Approximate values from a learned model for known or invented materials

1L-SnSe2 on a TiN(100) electrode was studied in ML-r²SCAN+rVV10 with HSE06 band edges (remark: this method failed a lab check), where its electron barrier height equals 0.01 eV.

Within ML-r²SCAN+rVV10 with HSE06 band edges, 1L-MoSSe (S side down) on a ZrSiTe electrode (remark: this method failed a lab check) is found to have an electron barrier height of 0.63 eV.

Within ML-r²SCAN+rVV10 with HSE06 band edges, 1L-phosphorene on a Cu3Au(111) electrode (remark: this method failed a lab check) is found to have an electron barrier height of 0.45 eV.

monolayer h-BN on ZrSiSe was studied in ML-r²SCAN+rVV10 with HSE06 band edges (remark: this method failed a lab check), where its electron barrier height equals 3.78 eV.

Within ML-r²SCAN+rVV10 with HSE06 band edges, 1L-GeSe on a TaC(100) electrode (remark: this method failed a lab check) is found to have an electron barrier height of 0.44 eV.

Within ML-r²SCAN+rVV10 with HSE06 band edges, 1L-PdS2 on a NbC(100) electrode (remark: this method failed a lab check) is found to have an electron barrier height of 0.56 eV.

1L-Sb2Te3 on a Cu3Au(111) electrode was studied in ML-r²SCAN+rVV10 with HSE06 band edges (remark: this method failed a lab check), where its electron barrier height equals -0.26 eV.

Within ML-r²SCAN+rVV10 with HSE06 band edges, 1L-MoTe2 on a Sb(01-12) electrode (remark: this method failed a lab check) is found to have an electron barrier height of 0.53 eV.

1L-WSSe (Se side down) on an Al(110) electrode was studied in ML-r²SCAN+rVV10 with HSE06 band edges (remark: this method failed a lab check), where its electron barrier height equals 0.69 eV.

1L-SnS2 on a VS2 electrode was studied in ML-r²SCAN+rVV10 with HSE06 band edges (remark: this method failed a lab check), where its electron barrier height equals 0.61 eV.

Within ML-r²SCAN+rVV10 with HSE06 band edges, 1L-ZrNCl on a Rh(111) electrode (remark: this method failed a lab check) is found to have an electron barrier height of 0.25 eV.

Within ML-r²SCAN+rVV10 with HSE06 band edges, 1L-BiOI on an AuAl2(111) electrode (remark: this method failed a lab check) is found to have an electron barrier height of -0.55 eV.